ML-r2SCAN+rVV10 with HSE06 band edges gives Rb on the F site (Rb_{F}) in Rb₄MgF₆ (R3̄c) (remark: further charges may be stable) a charge-state transition level (−/0) referenced to the VBM of 7.39 eV.